Estimated by a model fitted to DFT

P63/mcm Hf5Si3(10-10) deposited on Cmce cobalt digermanide (201) | surrogate r2SCAN+rVV10 | work of separation 3.7 J/m²